Output of a DFT surrogate for materials that may not exist (not calculations):

We ran ML-DFT-r2SCAN on MgTeO4 (Pnc2) and found that its estimated direct band gap with SOC is 2.27 eV.
We ran ML-r2SCAN+U on tetragonal ZnMnCr2O6 (P-4m2) (at 300 K) and found that its C_V per unit volume is 2.94 MJ/(m³ K).